We used a machine-learned model to estimate what the named method would give for every value below; these are not calculations or measurements. Some random noise has been added.

We consider the Al interstitial at the interface between Gd (hcp) and SiGe(001) (remark: an idealized interface), for which the ML-estimated r2SCAN dopant segregation energy (best interface site relative to the semiconductor interior, negative if the interface is preferred) is about -2.9 eV.
The entry for the Sc5Si3 (Mn5Si3 type)/Si(111) interface with the Hf interstitial (remark: an idealized interface) records the ML-estimated r2SCAN segregation energy per atom (most stable interface position minus a position inside the semiconductor) as -2.57 eV.
The ML-estimated r2SCAN prediction for the segregation energy per dopant atom of the Ir/Si(110) interface with the Mn_i defect (remark: an idealized interface) is about -1.8 eV.
The segregation energy (final minus initial energy as the dopant leaves the semiconductor interior for the best interface site) that ML-estimated r2SCAN assigns to one P atom in place of a host Si atom at the Si(111) face beneath a layer of La (remark: an idealized interface) is about -1.0 eV.
The ML-estimated r2SCAN bulk-to-interface segregation energy for a single N atom replacing Ge at the interface that Ge(001) forms with VRh3 (remark: an idealized interface) is -2.3 eV.
Checked the ML-estimated r2SCAN segregation energy (best interface site versus semiconductor bulk, negative values favour pile-up) for an extra Mo atom between lattice sites at an interface site in the Ru/Ge(110) stack (remark: an idealized interface) and got -4.1 eV.
Within ML-estimated r2SCAN, the segregation energy per dopant atom for V3Ge on Si(110) with Bi occupying one Si site at the interface (remark: an idealized interface) comes to -0.9 eV.
In ML-estimated r2SCAN, the bulk-to-interface transfer energy (dopant energy at the best interface site minus that in the semiconductor) associated with In at a site normally held by Ge at the interface between Lu3Si5 (AlB2 type with ordered vacancies) and Ge(110) (remark: an idealized interface) is -0.68 eV.
Modelling W at an interstitial site at the SiGe(001) face beneath a layer of Nb5Si3 (relaxed from COD 1528784) (remark: an idealized interface) with ML-estimated r2SCAN, one finds that the segregation energy per dopant atom is about -3.07 eV.
